Estimated by a model fitted to DFT

compound, symmetry, system, theory, remark, result
SiC, F4̄3m, "diffusion of interstitial chlorine, 3C, q = +3", surrogate r2SCAN, -, migration barrier 2.65 eV
m-HfO₂, -, beryllium–fluorine complex (Be_Hf–F_O), ML-predicted HSE06, shallow levels aren't counted, transition level above valence band (+1/-1) 1.13 eV
m-ZrO₂, -, beryllium–magnesium complex (Be_Zr–Mg_Zr), ML-HSE06, -, binding energy (positive if they attract) (Be_Zr(0) + Mg_Zr(0) → Be_Zr–Mg_Zr(0)) 1.4 eV